# Learned estimates of DFT results (not first-principles results)

formula; symmetry; case; theory; remark; result
a-Ge31Sb5Se34Te30; -; -; ML-DFT-r2SCAN; a learned potential made the glass; static relative permittivity ε_r 17.7
Ca2Au12Ga7; P-3; -; ML-DFT-r2SCAN; -; shear modulus G 18.5 GPa
TiTe2/1L-ZrS2 contact; -; -; ML-r²SCAN+rVV10 with HSE06 band edges; this method failed a lab check; electron barrier height 0.28 eV
tetragonal SnO (001) with a rhombohedral RbHoSe2 (11-20) overlayer; -; -; ML-r²SCAN+rVV10 with HSE06 band edges; 4f levels left out; hole barrier from RbHoSe2 into SnO -0.80 eV
BaH5C2(010) slab; Cmce; -; ML-DFT-r2SCAN; -; IP 4.21 eV
a-Al0.62Hf0.33Si0.05O1.69; -; -; ML-DFT-r2SCAN; a learned potential made the glass; static relative permittivity ε_r 11.7
K4Ba2Cr4Si2RuO22; R-3m; -; ML-DFT-r2SCAN; -; bulk modulus B_0 52 GPa
CdAlCl4; P-1; -; ML-r²SCAN+rVV10; -; hole effective mass 6.3 m_0
NiAs2WSe3O3(001) slab; Cc; from the bulk band edges; ML-r²SCAN+U; -; IP 5.55 eV
BaAl2SiO6; P42/nmc; -; ML-DFT-HSE06; -; predicted E_gap 5.92 eV
Li6Ag3As3Se4S8; C222; temperature: 300; ML-DFT-r2SCAN; -; average lattice thermal conductivity κ_L at 300 K without isotope scattering (Boltzmann transport equation, r2SCAN) 0.75 W/m·K
YNb2O5N; P1; -; ML-DFT-r2SCAN; -; clamped-ion dielectric permittivity ε(∞) 5.79
Ga0.0625Al0.9375Sb/Al0.75In0.25Sb heterojunction (substrate: GaSb(001)); -; -; ML-HSE06 with spin–orbit coupling; this method failed a lab check; hole barrier from Al0.9375Ga0.0625Sb into In0.25Al0.75Sb -0.16 eV
Pr2O3; Pnma; Pr self-interstitial (Pr_i), in the growth limit that most favours this defect; ML-r²SCAN with HSE06 band edges; further charges may be stable; formation energy with the Fermi level at midgap 0.68 eV
TiSi2-type RuAl2 (111) with a hexagonal WS2 (0001) overlayer; -; -; ML-r²SCAN+rVV10 with HSE06 band edges; -; hole barrier from WS2 into RuAl2 -1.21 eV
Rb3Rh3NpC8; R-3m; -; ML-DFT-HSE06; -; predicted E_gap 0.00 eV
Nb2Se on β-Ga2O3(001); -; -; ML-r²SCAN with HSE06 band edges; this method failed a lab check; electron barrier height 0.10 eV
Sn13Te10S3(01-12) slab; R3; -; ML-r²SCAN+rVV10; -; IP 4.55 eV
a-Sc0.71B0.22Sr0.07O1.465; -; -; ML-r²SCAN with HSE06's shift; "a learned potential made the glass; this method failed a lab check"; predicted optical band gap (Tauc) 5.58 eV
Al0.5Ga0.5As0.875Sb0.125/Ge heterojunction (substrate: Ge(110)); -; -; ML-HSE06 with spin–orbit coupling; this method failed a lab check; electron barrier from Al0.5Ga0.5As0.875Sb0.125 into Ge -0.22 eV
Ba4Ir6O19(110) slab; I23; -; ML-DFT-PBEsol; -; workfunction 4.81 eV
sodalite-type Mg4P6N12S; -; Br incorporated on the S sublattice (Br_S); ML-DFT-HSE06; further charges may be stable; (+1/0) CTL above the VBM 4.42 eV
In0.25Al0.75As0.3125P0.6875/GaAs0.875P0.125 on GaAs(001); -; -; ML-HSE06 with spin–orbit coupling; this method failed a lab check; hole barrier from In0.25Al0.75As0.3125P0.6875 into GaAs0.875P0.125 -0.66 eV
KLaTc4Mo2(103) slab; Pmm2; -; ML-DFT-r2SCAN; -; γ_surf 1.03 J m-2
amorphous As55Ga15S22Se8; -; -; ML-r²SCAN+rVV10; a learned potential made the glass; Young's modulus (Y) 31.3 GPa
LiCa7Ag8O16; Cm; -; ML-DFT-HSE06; -; predicted E_gap 0.03 eV
PbSnO3/LaScO3 heterojunction (substrate: PrScO3(001)); -; -; an ML model of a dielectric-dependent hybrid with spin–orbit coupling; this method failed a lab check; electron barrier from PbSnO3 into LaScO3 2.56 eV
amorphous B54Ti26Al20 oxide; -; -; ML-r²SCAN+rVV10; a learned potential made the glass; dens. 2.65 g/cm3
Mg3YTi4Te12; P3; -; ML-r²SCAN+U; -; bulk modulus B_0 39.8 GPa
orthorhombic MgB7 (010) with a P-AuBr (001) overlayer; -; -; ML-r²SCAN+rVV10 with HSE06 band edges; -; hole barrier from AuBr into MgB7 -0.14 eV
Bi3Al3Se8(11-20) slab; R-3m; -; ML-r²SCAN+rVV10; -; γ_surf 0.29 J m-2
In3GaSb4; P-43m; interstitial H atom (H_i); an ML model of the study of a defect (r²SCAN+rVV10, against HSE06's band edges); further charges may be stable; defect formation enthalpy at mid-gap E_F under the growth conditions most favourable to the defect 1.73 eV